Machine-learning estimates, not calculations

Task: estimate the ML-predicted r2SCAN+rVV10 result for Bi₂Ru₂O₇(111) [Fd3̄m] with a Co₂MnSn(111) [Fm3̄m] overlayer.
Answer: work of separation per unit area 3.11 J m-2

Q: What does ML-predicted r2SCAN+rVV10 give for Fm-3m NbN(100) on Pm-3m MgAg(100)?
A: The work of separation per unit area is 1.31 J m-2.